CePdO4 in Cmmm by ML-r²SCAN -> Debye temp. (from avg. phonon frequency) 655 K